Calculated results with some random noise added

When the Li interstitial directly beside one Ca atom in place of a host Ga atom in β-Ga2O3 in C2/m is calculated with approximate HSE06, the binding energy when E_F lies at mid-gap is 0.53 eV.